These calculated values have been blurred a little, so none is exact.

Here the binding energy (positive if they attract) (B_Si(-1) + H_i(+1) → B_Si–H_i(0)) for the (B(Si) + H(i)) complex in elemental silicon-I is given by approximate DFT-HSE06 as 0.8 eV.
Approximate PBE0 transition level above valence band (+2/0) for interstitial H next to interstitial H in HfO2 (Pca21): about 3.9 eV.
This section concerns the (H(i) + H(i)) complex in α-quartz silicon(IV) oxide (remark: the host may rearrange around H_i–H_i(-2)), whose transition level below conduction band (0/-2) in approximate DFT-HSE06 is 0.6 eV.
Based on approximate DFT-r2SCAN, the migration barrier (along [0 1 0]) for He diffusing interstitially in Al2O3 (aluminum(III) oxide) (C2/m, No. 12, θ-phase, neutral charge state) is estimated at 1.11 eV.
Approximate DFT-HSE06 binding energy (positive if they attract) (between neutral defects) for the (Sn(Si) + Cu(i)) complex in diamond cubic elemental silicon: 0.03 eV.
